## La4MnSe7 in No. 8
ML-r2SCAN+rVV10 results
remark: without LO-TO splitting
highest zone-center phonon: 214 cm-1

## Ca2HgTe3(130) surface in No. 44
ML-r2SCAN+rVV10 results
surface energy: 0.4 J/m2